ML-r²SCAN predicts that tetragonal W₄AlTl [P4/mmm] has a shear modulus of 68 GPa. ML-r²SCAN gives Bi3Ti on amorphous Al2O3 (remark: a learned potential made the glass; this method failed a lab check) an effective work function of 4.23 eV. an ML model of a learned potential gives a-S₅₄Si₂₉As₁₇ a density of 2.06 g/cm³. ML-r²SCAN gives triclinic AgSr(BF₄)F₂ [P1] a static dielectric constant of 6.7. ML-r²SCAN gives AlNbO3 [Cm] (remark: without LO-TO splitting) a highest zone-center phonon of 788 cm⁻¹. ML-r²SCAN gives amorphous Zr38Fe33Pb29 oxide (remark: a learned potential made the glass) a static dielectric constant of 20.6. ML-r2SCAN+rVV10 gives a BaTe(100) (Fm3̄m)/MoSe₂(0001) (P6₃/mmc) junction (remark: this method failed a lab check) a work of separation of 0.33 J/m². ML-r2SCAN+rVV10 gives a NbRh₃(100) (Pm3̄m)/WTe₂(001) (Pmn2₁) junction (remark: this method failed a lab check) a work of separation of 1.74 J/m². ML-r2SCAN+D3 predicts that a-Se₃₅Ge₃₃Si₂₀Te₁₂ (remark: a learned potential made the glass) has an estimated gap without tail states of 1.38 eV. ML-r2SCAN+rVV10 predicts that a CeO₂(110) (Fm3̄m)/CdSe(110) (F4̄3m) junction (remark: this method failed a lab check) has a work of separation of 0.72 J/m². ML-r2SCAN+rVV10 on a learned potential's paths predicts that interstitial zirconium diffusion in monoclinic Ba₂Zr₃S₈ [C2/m] (ion charge: 1, path: the easiest) has a migration barrier of 1.37 eV. ML-r2SCAN+rVV10 gives a TaNi₂(110) (I4/mmm)/CoAsS(010) (Pca2₁) junction (remark: this method failed a lab check) a work of separation of 2.66 J/m². ML-G0W0 with spin-orbit coupling predicts that In3AsS3 [Pmm2] has an estimated band gap of 1.58 eV. ML-r2SCANh predicts that trigonal Rb₂GdInO₄ [P3̄m1] has an electronic permittivity of 3.57. ML-r²SCAN gives a (001)-oriented tetragonal CeBa surface [P4/mmm] a work function of 2.34 eV. ML-r2SCAN+rVV10 predicts that a-Te₅₉S₂₃Ge₁₀P₈ (remark: a learned potential made the glass) has a density of 4.70 g/cm³. ML-r2SCAN+rVV10 with HSE06 band edges gives the monolayer GeS/Os(101̄0) interface (remark: this method failed a lab check) an electron barrier of 0.79 eV. ML-r²SCAN predicts that Sr dissolved in Ag at 500 K has a free energy of segregation to grain boundaries of -0.94 eV. ML-r2SCAN+rVV10 predicts that amorphous Al97Se3 oxide (remark: a learned potential made the glass) has a density of 3.26 g/cm³. ML-r²SCAN gives a (100)-oriented monoclinic Cs₂Ag₂ZnBi₂ surface [C2/m] an ionization energy of 2.67 eV. ML-r²SCAN gives a (201)-oriented tetragonal HfIr surface [P4/mmm] a work function of 3.91 eV. ML-r²SCAN gives a-Hf₀.₆₂Al₀.₃₈O₀.₇₂N₀.₇₂ (remark: a learned potential made the glass) a static dielectric constant of 19.1. ML-r²SCAN gives a (130)-oriented orthorhombic HfGeSi surface [Cmcm] an adsorption energy of O by r2SCAN of -1.65 eV. ML-HSE06 predicts that the (010) surface of MnFe2F8 [Fmmm] (from the bulk band edges) has an ionization energy of 8.19 eV. ML-r²SCAN predicts that trigonal VFeIrGa [P3m1] has a plasma energy in r2SCAN of 2.41 eV. ML-r²SCAN predicts that triclinic ScTcGe₂ [P1] has a formation energy of -0.55 eV per atom. ML-r2SCAN+rVV10 predicts that a-TiO₂-Nb₂O₅ (molar ratio 70.1:29.9) (remark: a learned potential made the glass) has a Young's modulus of 94 GPa. ML-r²SCAN predicts that amorphous Co₄₅Al₂₉B₂₆ alloy (remark: a learned potential made the glass; the modulus is about 15% above a fully relaxed glass's) has a Young's modulus of 191 GPa. ML-r2SCANh predicts that rhombohedral Ge₂SeO [R3m] has a formation energy of -0.59 eV per atom. ML-r2SCAN0 predicts that Rb4AgAsF11 [I-4m2] has a formation energy of -2.49 eV per atom. ML-r2SCAN+rVV10 gives a BaCl₂(100) (Pnma)/Cu₂CdSiS₄(110) (Pmn2₁) junction (remark: this method failed a lab check) a work of separation of 0.39 J/m². ML-r²SCAN gives a (101̄0)-oriented trigonal Mg₂WOs₃ surface [P3̄m1] a surface energy of 2.46 J/m².